Surrogate-model predictions

At the estimated r2SCAN+rVV10 level, a TiAl(101) coating on HfSi(210) (remark: this method has passed no lab check, and failed one on pairs that react) shows a reversible work per unit area to separate the interface into two free surfaces of 3.04 J/m². According to estimated r2SCAN+rVV10, R-3 ZnSnF6(01-12) on Pnma LaFeO3(110) has a work per unit area to separate the interface into two free surfaces of 1.08 J/m². According to estimated r2SCAN+rVV10, I4/mmm Pa(110) on a Pm-3m Fe4N(111) substrate has a work per unit area to separate the interface into two free surfaces of 4.48 J/m². According to estimated r2SCAN+rVV10, Fd-3m YRh2(111) on a P63/mmc Ho(10-10) substrate has a work per unit area to separate the interface into two free surfaces of 3.61 J/m². According to estimated r2SCAN+rVV10, Fm-3m Ag(110) on a P21/m ZrSe3(001) substrate (remark: this method failed a lab check: work of separation) has a work per unit area to separate the interface into two free surfaces of 0.99 J/m². According to estimated r2SCAN+rVV10, I4/mmm SrGa4(103) on a C2/m CuAl(001) substrate has a work per unit area to separate the interface into two free surfaces of 2.08 J/m². At the estimated r2SCAN+rVV10 level, P21212 Pd7Se4(010) on P21/c Pd7Se2(001) shows a work per unit area to separate the interface into two free surfaces of 2.22 J/m². At the estimated r2SCAN+rVV10 level, P63mc Ru7B3(10-10) on a P42/mnm RuO2(100) substrate shows a work per unit area to separate the interface into two free surfaces of 3.2 J/m². According to estimated r2SCAN+rVV10, P4/nmm ZrS(001) on Fm-3m GeTe(100) (remark: this method failed a lab check: work of separation) has a work per unit area to separate the interface into two free surfaces of 0.76 J/m². According to estimated r2SCAN+rVV10, R-3c Al2O3(01-12) on a Fm-3m PbTe(111) substrate has a work per unit area to separate the interface into two free surfaces of 0.47 J/m². According to estimated r2SCAN+rVV10, I4/mmm Y2BiO2(103) on a P63/mcm Zr5Si3(10-11) substrate has a work per unit area to separate the interface into two free surfaces of 2.03 J/m². According to estimated r2SCAN+rVV10, P63/mmc Tc(0001) on a Pm-3m PrCd(110) substrate has a work per unit area to separate the interface into two free surfaces of 3.16 J/m².